Q: What does ML-r²SCAN+U shifted to the HSE06 gap give for hexagonal Cs2MnF6 in P63mc?
A: The refractive index extrapolated to infinite wavelength is 1.57.

Q: What does ML-r²SCAN+rVV10 shifted to the HSE06 gap give for rhombohedral C6H12AsN3O in R3m?
A: The refractive index extrapolated to infinite wavelength is 1.7.